crystal & symmetry & functional & predicted E_g [eV] \\
\hline
Sc2MoN & R-3m & ML-r2SCAN & 0.0 \\
Sr2Bi & I4/mmm & ML-r2SCAN & 0.0 \\